Estimated by a model fitted to DFT

1. SiC in P6$_3$mc, C-vacancy-assisted migration of C-site Re, 4H, +1 charge state: ML-r²SCAN migration barrier 5.23 eV
2. TiO$_2$ in I4$_1$/amd, interstitial H (H$_{i}$) diffusion, anatase, -1 charge state: estimated r²SCAN migration barrier 0.67 eV
3. wurtzite GaN in P63mc, Nb on Ga's site next to a vacancy of Ga: estimated HSE (remark: shallow levels aren't counted) ε(1-/2-) − E$_v$ 3.12 eV
4. C in Fd$\bar{3}$m, interstitial Pd (Pd$_{i}$) diffusion, diamond-cubic, +1 charge state: surrogate HSE migration barrier 0.84 eV
5. Ti in P6$_3$/mmc, Ti-vacancy-assisted migration of Ti-site F, hcp: surrogate r²SCAN migration barrier 1.17 eV
6. diamond cubic Si in Fd$\bar{3}$m, substitutional Ga dopant adjacent to a substitutional Pd dopant: ML-predicted HSE (remark: shallow levels aren't counted) E$_c$ − ε(0/1-) 0.36 eV
7. sapphire (Al$_2$O$_3$), Ni-for-Al substitution adjacent to a Zn-for-Al substitution: surrogate HSE pair binding energy (positive = bound) for neutral pair from neutral constituents 0.68 eV
8. bixbyite Y$_2$O$_3$, Cu in an interstitial position adjacent to Li in an interstitial position: ML-estimated HSE (remark: shallow levels aren't counted) acceptor ionization energy (0/1-) 5.66 eV
9. zinc-blende ZnSe in F-43m, Ga on Zn's site next to La on Zn's site: ML-HSE pair binding energy (positive = bound) for p-type limit, E$_F$ = E$_v$ -0.18 eV
10. HfZrO$_4$ in Pc, La-for-Hf substitution adjacent to a Hf-site vacancy, long-range-ordered alloy: estimated HSE pair binding energy (positive = bound) for La$_{Hf}^{1-}$ + V$_{Hf}^{0}$ -> (La$_{Hf}$–V$_{Hf}$)$^{1-}$ 0.86 eV
11. GaP in F$\bar{4}$3m, interstitial Zr (Zr$_{i}$) diffusion, zinc-blende, neutral: surrogate r²SCAN migration barrier 1.57 eV
12. Ga$_2$O$_3$ in C2/m, interstitial Re (Re$_{i}$) diffusion, β-phase, +3 charge state: estimated r²SCAN migration barrier 1.27 eV
13. zircon-type ZrSiO$_4$, Cl in an interstitial position adjacent to Mn in an interstitial position: ML-HSE pair binding energy (positive = bound) for Cl$_{i}^{1+}$ + Mn$_{i}^{1+}$ -> (Cl$_{i}$–Mn$_{i}$)$^{2+}$ 0.65 eV
14. bixbyite In2O3 in Ia-3, As on O's site next to Mo on In's site: ML-estimated HSE (remark: shallow levels aren't counted) E$_c$ − ε(6+/4+) 1.92 eV
15. BN in F$\bar{4}$3m, Ta-for-B substitution adjacent to H in an interstitial position: ML-predicted HSE (remark: shallow levels aren't counted) ε(3+/1+) − E$_v$ 1.8 eV
16. CaF$_2$ in Fm$\bar{3}$m, Zr-for-Ca substitution adjacent to a Ca-site vacancy: ML-HSE (remark: shallow levels aren't counted) ε(2+/1+) − E$_v$ 1 eV
17. hafnon (HfSiO$_4$), F-for-O substitution adjacent to a Re-for-Hf substitution: surrogate HSE pair binding energy (positive = bound) for F$_{O}^{1+}$ + Re$_{Hf}^{1-}$ -> (F$_{O}$–Re$_{Hf}$)$^{0}$ 0.81 eV
18. ZB GaAs, Si-for-Ga substitution adjacent to Ni in an interstitial position: ML-predicted HSE pair binding energy (positive = bound) for Si$_{Ga}^{1+}$ + Ni$_{i}^{0}$ -> (Si$_{Ga}$–Ni$_{i}$)$^{1+}$ 0.1 eV
19. monoclinic HfO$_2$ in P2$_1$/c, In-for-Hf substitution adjacent to a Mo-for-Hf substitution: ML-estimated HSE pair binding energy (positive = bound) for neutral pair from neutral constituents 2.98 eV
20. monoclinic ZrO$_2$, Si-for-Zr substitution adjacent to Na in an interstitial position: ML-HSE pair binding energy (positive = bound) for n-type limit, E$_F$ = E$_c$ 1.01 eV
21. zinc-blende SiGe in F$\bar{4}$3m, B-for-Ge substitution adjacent to a Sr-for-Si substitution, long-range-ordered alloy: ML-estimated HSE pair binding energy (positive = bound) for B$_{Ge}^{1-}$ + Sr$_{Si}^{1-}$ -> (B$_{Ge}$–Sr$_{Si}$)$^{2-}$ 0.39 eV
22. A-La$_2$O$_3$, Mg-for-La substitution adjacent to a Zr-for-La substitution: ML-estimated HSE pair binding energy (positive = bound) for Mg$_{La}^{1-}$ + Zr$_{La}^{1-}$ -> (Mg$_{La}$–Zr$_{La}$)$^{2-}$ 0.19 eV
23. α-quartz SiO2 in P3221, F on O's site next to S on O's site: surrogate HSE pair binding energy (positive = bound) for F$_{O}^{1+}$ + S$_{O}^{1+}$ -> (F$_{O}$–S$_{O}$)$^{2+}$ -0.47 eV
24. 2H-MoS$_2$, Si-for-Mo substitution adjacent to a Ti-for-Mo substitution: estimated HSE pair binding energy (positive = bound) for Si$_{Mo}^{1-}$ + Ti$_{Mo}^{1-}$ -> (Si$_{Mo}$–Ti$_{Mo}$)$^{2-}$ 0.08 eV
25. GaSb-I, C-for-Ga substitution adjacent to Na in an interstitial position: ML-estimated HSE (remark: shallow levels aren't counted) E$_c$ − ε(2+/0) 0.49 eV
26. SnO$_2$ in P4$_2$/mnm, O-vacancy-assisted migration of O-site S, rutile, neutral: surrogate HSE migration barrier 3.16 eV
27. InGaZnO$_4$ in P2/m, La-for-In substitution adjacent to antisite Zn on the Ga sublattice, long-range-ordered alloy: ML-predicted HSE pair binding energy (positive = bound) for La$_{In}^{0}$ + Zn$_{Ga}^{0}$ -> (La$_{In}$–Zn$_{Ga}$)$^{0}$ 0.11 eV
28. Ge-I, Cu in an interstitial position adjacent to Cu in an interstitial position: ML-estimated HSE pair binding energy (positive = bound) for n-type limit, E$_F$ = E$_c$ 0.05 eV
29. ZnO in P63mc, B migration by the interstitial mechanism, wurtzite, charge -1: ML-predicted r²SCAN migration barrier 1.29 eV
30. alpha-quartz GeO$_2$ in P3$_1$21, C-for-O substitution adjacent to an In-for-Ge substitution: ML-predicted HSE pair binding energy (positive = bound) for C$_{O}^{1+}$ + In$_{Ge}^{1-}$ -> (C$_{O}$–In$_{Ge}$)$^{0}$ 1.8 eV
31. zinc-blende InP, Re-for-In substitution adjacent to Cl in an interstitial position: estimated HSE (remark: shallow levels aren't counted) ε(3+/2+) − E$_v$ 0.09 eV
32. wurtzite AlN in P63mc, Li on Al's site next to Mn on Al's site: ML-estimated HSE pair binding energy (positive = bound) for n-type limit, E$_F$ = E$_c$ -1.06 eV